{"compound": "Ca2BeGe2O7", "space_group": "P-42_1m, No. 113", "method": "ML-r2SCAN meta-GGA", "electron-polaron binding energy Eb [meV]": 148}
{"compound": "Bi2Cl3", "space_group": "C2/m", "method": "ML-r²SCAN+rVV10 and r²SCAN", "electron-polaron binding energy Eb [meV]": 31}
{"compound": "NaTiBO4", "space_group": "I-4", "method": "ML-r2SCAN meta-GGA", "electron-polaron binding energy Eb [meV]": 381}
{"compound": "yttrium orthoscandate (YScO3)", "space_group": "R-3, No. 148", "method": "ML-r2SCAN meta-GGA", "electron-polaron binding energy Eb [meV]": 273}
{"compound": "Cd2OS", "space_group": "Cm", "method": "ML-r2SCAN meta-GGA", "electron-polaron binding energy Eb [meV]": 17}
{"compound": "ordered In0.25Al0.75P", "space_group": "P-43m, No. 215", "method": "ML-r2SCAN meta-GGA", "electron-polaron binding energy Eb [meV]": 17}
{"compound": "Sr9Ca6Sb10", "space_group": "I-4", "method": "ML-r²SCAN+rVV10 and r²SCAN", "electron-polaron binding energy Eb [meV]": 24}
{"compound": "CsK2BS3", "space_group": "P-3, No. 147", "method": "ML-r²SCAN+rVV10 and r²SCAN", "electron-polaron binding energy Eb [meV]": 121}
{"compound": "pyrochlore terbium tin oxide", "method": "ML-r2SCAN meta-GGA", "electron-polaron binding energy Eb [meV]": 106}
{"compound": "C8H4O4Al", "space_group": "C2, No. 5", "method": "ML-r²SCAN+rVV10 and r²SCAN", "electron-polaron binding energy Eb [meV]": 172}
{"compound": "hexagonal gadolinium trihydroxide", "method": "ML-r2SCAN meta-GGA", "electron-polaron binding energy Eb [meV]": 186}
{"compound": "LaYScAlO6", "space_group": "P4_2, No. 77", "method": "ML-r2SCAN meta-GGA", "electron-polaron binding energy Eb [meV]": 283}
{"compound": "Cu4TiO4", "space_group": "I-42m, No. 121", "method": "ML-r2SCAN meta-GGA", "electron-polaron binding energy Eb [meV]": 39}
{"compound": "K2Mg3O4", "space_group": "C2/c, No. 15", "method": "ML-r2SCAN meta-GGA", "electron-polaron binding energy Eb [meV]": 141}
{"compound": "Sr5Li2P3BrO13", "space_group": "Pnma, No. 62", "method": "ML-r2SCAN meta-GGA", "electron-polaron binding energy Eb [meV]": 158}
{"compound": "ordered Bi2Se2.5S0.5", "space_group": "Cm, No. 8", "method": "ML-r²SCAN+rVV10 and r²SCAN", "electron-polaron binding energy Eb [meV]": 13}
{"compound": "SrGeSe2", "space_group": "Pmc2_1, No. 26", "method": "ML-r²SCAN+rVV10 and r²SCAN", "electron-polaron binding energy Eb [meV]": 21}
{"compound": "Al7GaBi8N16", "space_group": "P1", "method": "ML-r2SCAN meta-GGA", "electron-polaron binding energy Eb [meV]": 56}
{"compound": "tungsten tetrabromide oxide (WOBr4)", "space_group": "I4, No. 79", "method": "ML-r²SCAN+rVV10 and r²SCAN", "electron-polaron binding energy Eb [meV]": 50}
{"compound": "potassium acid fluoride (KHF2)", "space_group": "R-3m, No. 166", "method": "ML-r2SCAN meta-GGA", "electron-polaron binding energy Eb [meV]": 270}
{"compound": "Ba2Cd(BO3)2", "space_group": "Ccce, No. 68", "method": "ML-r2SCAN meta-GGA", "electron-polaron binding energy Eb [meV]": 137}
{"compound": "tungsten(VI) dioxydibromide (WO2Br2)", "space_group": "Cc, No. 9", "method": "ML-r2SCAN meta-GGA", "electron-polaron binding energy Eb [meV]": 80}
{"compound": "Fr4RhO5", "space_group": "I4, No. 79", "method": "ML-r2SCAN meta-GGA", "electron-polaron binding energy Eb [meV]": 154}
{"compound": "CsNaAgPoRuBr9", "space_group": "C2/c, No. 15", "method": "ML-r²SCAN+rVV10 and r²SCAN", "electron-polaron binding energy Eb [meV]": 60}